Calculated results with some random noise added

Task: estimate the approximate HSE result for the lanthanum-lanthanum pair (LaHf–LaHf) in ferroelectric orthorhombic hafnium(IV) oxide (remark: the host may rearrange around La_Hf–La_Hf(+2); the host may rearrange around La_Hf(+1)).
Answer: binding energy of the complex for La_Hf^1+ + La_Hf^1+ -> (La_Hf-La_Hf)^2+ (energy cost of separating the pair) 0.57 eV